Surrogate-model predictions

Calculations on the manganese-vacancy pair (Mn(Zr)–V(O)) in ordered Hf₀.₅Zr₀.₅O₂ (Pc, monoclinic) (alloy in an ordered configuration) with ML-HSE (remark: shallow levels aren't counted) yield a (1+/0) thermodynamic transition level above the valence band edge of 2.36 eV.
With ML-HSE, we obtain for As on Ga's site next to Zr on Ga's site in zinc-blende GaAs (F-43m) (remark: shallow levels aren't counted) a (3+/2+) thermodynamic transition level above the valence band edge of 0.15 eV.
Calculations on the sodium-nickel pair (Naᵢ–Niᵢ) in 3C-silicon carbide with surrogate HSE (remark: shallow levels aren't counted) yield a (2+/1+) thermodynamic transition level above the valence band edge of 0.41 eV.
With ML-predicted HSE, we obtain for the carbon-yttrium pair (C(Ga)–Y(Ga)) in wurtzite gallium nitride (remark: shallow levels aren't counted) a (1+/0) thermodynamic transition level above the valence band edge of 3.04 eV.
Calculations on the lanthanum-tin pair (La(Al)–Sn(Al)) in α-alumina (R-3c, rhombohedral) with estimated HSE (remark: shallow levels aren't counted) yield a (3+/2+) thermodynamic transition level above the valence band edge of 0.03 eV.
Calculations on the carbon-lithium pair (C(O)–Li(Hf)) in monoclinic hafnium oxide (P2₁/c, monoclinic) with ML-estimated HSE (remark: shallow levels aren't counted) yield a (1-/2-) thermodynamic transition level above the valence band edge of 4.02 eV.
With estimated HSE, we obtain for the oxygen-phosphorus pair (O(F)–P(Ca)) in alpha-calcium fluoride (remark: shallow levels aren't counted) a (0/2-) thermodynamic transition level above the valence band edge of 7.03 eV.
Calculations on the silicon-iron pair (Si(In)–Feᵢ) in bixbyite indium oxide (Ia-3, cubic) with surrogate HSE (remark: shallow levels aren't counted) yield a (3+/2+) thermodynamic transition level above the valence band edge of 1.77 eV.
With ML-predicted HSE, we obtain for the boron-hafnium pair (B(Mg)–Hf(Mg)) in B1 magnesium oxide (remark: shallow levels aren't counted) a (3+/2+) thermodynamic transition level above the valence band edge of 4.77 eV.
With ML-estimated HSE, we obtain for the vacancy-vacancy pair (V(N)–V(Si)) in beta-silicon nitride (P6₃/m, hexagonal) (remark: shallow levels aren't counted) a (2+/1+) thermodynamic transition level above the valence band edge of 0.53 eV.
With ML-estimated HSE, we obtain for the iodine-silicon pair (I(O)–Si(Zn)) in zincite (zinc oxide) (remark: shallow levels aren't counted) a (3+/1+) thermodynamic transition level above the valence band edge of 2.3 eV.
With surrogate HSE, we obtain for the rhenium-yttrium pair (Re(Mo)–Y(Mo)) in 2H-molybdenum disulfide (P6₃/mmc, hexagonal) (remark: shallow levels aren't counted) a (0/1-) thermodynamic transition level above the valence band edge of 0.23 eV.
With surrogate HSE, we obtain for W on Zr's site next to interstitial H in monoclinic ZrO2 (P21/c) (remark: shallow levels aren't counted) a (2+/1+) thermodynamic transition level above the valence band edge of 3.25 eV.
Calculations on interstitial Cl next to interstitial Co in diamond cubic Si (Fd-3m) with estimated HSE (remark: shallow levels aren't counted) yield a (1+/0) thermodynamic transition level above the valence band edge of 0.67 eV.
With ML-estimated HSE, we obtain for the chlorine-chromium pair (Cl(O)–Crᵢ) in monoclinic gallium oxide (remark: shallow levels aren't counted) a (3+/2+) thermodynamic transition level above the valence band edge of 2.39 eV.
With ML-HSE, we obtain for Hf on Al's site next to interstitial Ni in wurtzite AlN (P63mc) (remark: shallow levels aren't counted) a (1+/0) thermodynamic transition level above the valence band edge of 4.54 eV.